ML estimates for real and hypothetical materials (not calculations):

At the ML-r²SCAN level, a neutral N vacancy defect (Vac<sub>N</sub>) in AsON in C2/m (N-rich growth conditions) shows a formation energy E<sub>f</sub> of 0.97 eV.